Properties predicted by machine learning for real and hypothetical materials (not simulated directly).

| Formula | Method | Remark | Electron barrier [eV] |
|---|---|---|---|
| Co2Si on Si(110), with segregated Be | ML-r²SCAN with HSE06 band edges | this method failed a lab check | 0.54 |